Estimated by a model fitted to DFT

1. cubic strontium oxide (100) grown on hexagonal cadmium sulfide (10-10): ML-estimated r²SCAN+rVV10 work of separation 0.73 J/m²
2. film of CuZn(110) on dimolybdenum nitride (101): ML-estimated r²SCAN+rVV10 (remark: this method has passed no lab check, and failed one on pairs that react) work of separation 2.69 J/m²
3. β′-TaRu(101) grown on B2 VTc(111): ML-estimated r²SCAN+rVV10 work of separation 4.62 J/m²
4. hexagonal yttrium diboride (11-20) grown on tetragonal strontium orthotitanate (001): ML-estimated r²SCAN+rVV10 (remark: this method failed a lab check: work of separation) work of separation 1.58 J/m²
5. pyrite-type palladium diantimonide (110) grown on cubic CoGa(110): ML-estimated r²SCAN+rVV10 work of separation 1.95 J/m²
6. titanium dioxide (101) (I41/amd) grown on hexagonal indium nitride (10-10): ML-estimated r²SCAN+rVV10 work of separation 1.03 J/m²
7. tetragonal copper gallium diselenide (110) grown on cubic rubidium hexachloroplatinate (110): ML-estimated r²SCAN+rVV10 work of separation 0.2 J/m²
8. Pm-3m ZrRu(110) on R-3c AlF3(01-12): ML-estimated r²SCAN+rVV10 (remark: this method failed a lab check: work of separation) work of separation 1.04 J/m²